# ML estimates for possibly hypothetical materials (not first-principles results)

a-Si₀.₄₅La₀.₄Al₀.₁₅O₁.₇₂ by ML-r²SCAN+rVV10 (remark: a learned potential made the glass) → mean bond length 2.131 Å
amorphous Sr21As39Te40 by ML-r²SCAN+rVV10 (remark: a learned potential made the glass) → mean coordination 3.4
Ir₂Si₃ (Cmc2₁) by ML-r2SCAN → interband ε2 (0.5 eV) 20.6
GaSn₄ (P4/nbm) by ML-r2SCAN → cohesive energy with spin-orbit coupling 2.79 eV/atom
TiAg₃In (Cmcm) by ML-r2SCAN → resistivity times mean free path along best axis 18.9 ×10⁻¹⁶ Ω m²
Sc₂SiSb₂ (P4/mbm) by ML-r2SCAN → absorption of a small sphere in water (700 to 1350 nm) 4.87 μm²/μm³
pyrochlore Nd₂Sn₂O₇, at 300 K by ML-r2SCAN → median free path (heat carriers) 101 nm
Na₂Th₂Rh₅Si₅ (Immm) by ML-r²SCAN+rVV10 → density 7.48 g/cm³